{"compound": "orthorhombic Cs2Se3(110) covered by defect chalcopyrite ZnAl2Te4(100)", "method": "ML-r²SCAN+rVV10 with HSE06 band edges", "valence offset (film less substrate) [eV]": -1.1}